K2NbSbO6 (space group Fm-3m, cubic), temperature: 300 by ML-DFT-r2SCAN => average lattice thermal conductivity κL at 300 K without isotope scattering (Boltzmann transport equation, r2SCAN) 16 W m⁻¹ K⁻¹
In21Sb9Te70 glass (at.%) by ML-r²SCAN+rVV10 (remark: a learned potential made the glass) => ΔE_form -0.1 eV atom⁻¹
NaCa4AlP4 (space group I-4m2) by ML-DFT-r2SCAN => estimated energy gap 1.4 eV
Zr0.45Sr0.33Al0.17La0.05O0.65N0.6 glass by ML-r²SCAN+rVV10 (remark: a learned potential made the glass) => ΔE_form -2.4 eV atom⁻¹
glassy Zr56Ni19B25 (at.%) by ML-DFT-r2SCAN (remark: a learned potential made the glass) => ΔE_form -0.3 eV atom⁻¹
EuAl2S4 (europium thioaluminate) (space group Fddd, orthorhombic) by ML-DFT-HSE06 => ε_inf 4.4
InPSe2S2(101) surface (space group P1, triclinic), from the bulk band edges by ML-DFT-HSE06 => valence band maximum below the vacuum level 6.6 eV
CaF2 (111)/Ti2AlN (0001), fit 2 by ML-r²SCAN+rVV10 (remark: this method failed a lab check) => ideal work of separation 1.2 J/m^2